## amorphous TaYGeSiOx (Ta:Y:Ge:Si = 47:33:11:9)
ML-r2SCAN with HSE06's shift results
remark: a learned potential made the glass; this method failed a lab check
estimated E_g (Tauc): 5.02 eV

## amorphous As14Ge4Se82
ML-r2SCAN with HSE06's shift results
remark: a learned potential made the glass; this method failed a lab check
estimated E_g (Tauc): 1.54 eV

## amorphous Si73Al15Fe12 oxynitride with 17% N
ML-r2SCAN with HSE06's shift results
remark: a learned potential made the glass; this method failed a lab check
estimated E_g (Tauc): 4.71 eV

## amorphous Ge–Si–Te (50 at.% Ge, 16 at.% Si and 34 at.% Te)
ML-r2SCAN with HSE06's shift results
remark: a learned potential made the glass; this method failed a lab check
estimated E_g (Tauc): 0.53 eV

## amorphous Hf58Al26Si9Zr7 oxynitride with 44% N
ML-r2SCAN with HSE06's shift results
remark: a learned potential made the glass; this method failed a lab check
estimated E_g (Tauc): 3.60 eV

## amorphous TiLaScOx (Ti:La:Sc = 59:33:8)
ML-r2SCAN with HSE06's shift results
remark: a learned potential made the glass; this method failed a lab check
estimated E_g (Tauc): 4.38 eV

## amorphous LaNaPBOx (La:Na:P:B = 52:20:16:12)
ML-r2SCAN with HSE06's shift results
remark: a learned potential made the glass; this method failed a lab check
estimated E_g (Tauc): 5.58 eV

## amorphous Sb35Ge18Te47
ML-r2SCAN with HSE06's shift results
remark: a learned potential made the glass; this method failed a lab check
estimated E_g (Tauc): 0.45 eV